According to ML-r2SCAN, La5Cu (#12) has a plasma frequency of 2.91 eV.
According to ML-r2SCAN, Hf2ScNbC4 (#10) has an estimated band gap of 0.00 eV.